Machine-learning estimates, not calculations

CsCl-type TbZn(100) with a cubic NiMnSb(111) overlayer by estimated r2SCAN+rVV10 => work of separation 2.97 J/m²
hexagonal Tm(0001) with a monoclinic TiO(20-1) overlayer by estimated r2SCAN+rVV10 => work of separation 2.75 J/m²
hexagonal Na3As(0001) with a rhombohedral GeTe(11-20) overlayer by estimated r2SCAN+rVV10 => work of separation 0.77 J/m²
I4/mmm VNi3(001) on R-3m Bi2Se3(0001) by estimated r2SCAN+rVV10 (remark: this method failed a lab check: work of separation) => work of separation 2.24 J/m²
Heusler Co2MnGe(100) with a cubic Nb3Pt(100) overlayer by estimated r2SCAN+rVV10 => work of separation 4.92 J/m²
PbFCl-type NdOCl(001) with a tetragonal K2PdCl4(100) overlayer by estimated r2SCAN+rVV10 => work of separation 0.15 J/m²
cubic NaCl(100) with a tetragonal BaTe3(001) overlayer by estimated r2SCAN+rVV10 => work of separation 0.17 J/m²
cubic Cu3NbSe4(100) with an orthorhombic Sb2Se3(101) overlayer by estimated r2SCAN+rVV10 => work of separation 0.53 J/m²
chalcopyrite AgAlTe2(110) with a rock-salt NdSb(100) overlayer by estimated r2SCAN+rVV10 (remark: this method failed a lab check: work of separation) => work of separation 0.65 J/m²
hexagonal La(0001) with a L12 HfIr3(111) overlayer by estimated r2SCAN+rVV10 => work of separation 3.77 J/m²
hexagonal Ru(10-10) with a tetragonal Hf3Ge(100) overlayer by estimated r2SCAN+rVV10 => work of separation 5.01 J/m²
Fm-3m Ir(100) on P42/m La2Pd2O5(100) by estimated r2SCAN+rVV10 (remark: this method failed a lab check: work of separation) => work of separation 1.7 J/m²
I4/mcm Ni2B(110) on I4/mcm Zr2Si(101) by estimated r2SCAN+rVV10 => work of separation 4.51 J/m²
Ta(110) deposited on NbN(110) by estimated r2SCAN+rVV10 (remark: this method has passed no lab check, and failed one on pairs that react) => work of separation 4.19 J/m²
Ce(001) deposited on NiSi2(111) by estimated r2SCAN+rVV10 (remark: this method has passed no lab check, and failed one on pairs that react) => work of separation 3.21 J/m²
Pm-3m Ti3AlC(100) on P42/mnm TaO2(100) by estimated r2SCAN+rVV10 => work of separation 2.46 J/m²
trigonal BaMg2P2(0001) with a cubic Si(110) overlayer by estimated r2SCAN+rVV10 => work of separation 1.17 J/m²
trigonal MgBr2(0001) with a tetragonal Bi2OS2(001) overlayer by estimated r2SCAN+rVV10 => work of separation 0.23 J/m²
L12 ScRh3(111) with a hexagonal LiPd(10-11) overlayer by estimated r2SCAN+rVV10 => work of separation 3 J/m²
cubic Mg3NF3(100) with a fcc Cu(111) overlayer by estimated r2SCAN+rVV10 (remark: this method failed a lab check: work of separation) => work of separation 1.18 J/m²
cubic KZnF3(100) with an orthorhombic PtGe2(010) overlayer by estimated r2SCAN+rVV10 (remark: this method failed a lab check: work of separation) => work of separation 0.56 J/m²
C-type Pr2O3(110) with a L12 ScRh3(110) overlayer by estimated r2SCAN+rVV10 (remark: this method failed a lab check: work of separation) => work of separation 2.2 J/m²
Fm-3m HfN(100) on Pm-3m TbHg(110) by estimated r2SCAN+rVV10 => work of separation 2.13 J/m²
Sn(100) deposited on Sn-ended Ti2SnC(0001) by estimated r2SCAN+rVV10 (remark: this method has passed no lab check, and failed one on pairs that react) => work of separation 1.42 J/m²
tetragonal PbTiO3(100) with a tetragonal BaCu2O2(001) overlayer by estimated r2SCAN+rVV10 => work of separation 2.48 J/m²
tetragonal WSi2(101) with a hexagonal V2AlC(10-10) overlayer by estimated r2SCAN+rVV10 => work of separation 2.17 J/m²
cubic NaBr(100) with a tetragonal NbP(001) overlayer by estimated r2SCAN+rVV10 (remark: this method failed a lab check: work of separation) => work of separation 0.66 J/m²
hexagonal Zn(10-10) with a tetragonal CuAu(101) overlayer by estimated r2SCAN+rVV10 => work of separation 2.08 J/m²
bcc Ra(110) with a cubic HfC(100) overlayer by estimated r2SCAN+rVV10 => work of separation 1.14 J/m²
bcc W(100) with an antifluorite Ir2P(110) overlayer by estimated r2SCAN+rVV10 => work of separation 5.15 J/m²
orthorhombic Ag2O3(010) with a tetragonal SmSF(001) overlayer by estimated r2SCAN+rVV10 => work of separation 1.69 J/m²
α-Cr2O3(10-11) with a monoclinic CoGe(100) overlayer by estimated r2SCAN+rVV10 (remark: this method failed a lab check: work of separation) => work of separation 1.92 J/m²